ML-r²SCAN+rVV10 predicts that NpTeBr (Pmmn) has an effective mass of a hole (m*h) of 1.24 m₀. ML-r²SCAN+rVV10 gives Ba₃Nb₂O₈(0001) [R-3m]/NaCl(110) [Fm-3m] (remark: this method failed a lab check) an interface separation energy of 0.57 J/m2. ML-r2SCAN meta-GGA predicts that SnAl₂MoV₈ (P4₂/mmc) has a predicted band gap of 0.00 eV. ML-r²SCAN+rVV10 with HSE06 band edges predicts that R-3 CaSnO3(0001) on P63/m Ca5P3O12F(11-20) has a valence band offset of CaSnO₃ with respect to Ca₅P₃O₁₂F of 0.45 eV. ML-r²SCANh gives GaCsCl₄ (Pnma) an optical dielectric constant of 2.46. ML-r2SCAN meta-GGA gives CuRbSiSe₃(100) (P4cc) an E_surf of 0.17 J/m2. ML-r²SCAN with HSE06 band edges gives a Ti dopant on a Nb site (Ti_Nb) in Ba₃Nb₂O₁₈P₄ (P-1) (remark: further charges may be stable) a charge-state transition level (0/-) referenced to the VBM of 1.55 eV. ML-r2SCAN meta-GGA gives crystalline Mo3Ru on amorphous ZrO2 (remark: a learned potential made the glass; this method failed a lab check) an effective work function of 4.07 eV.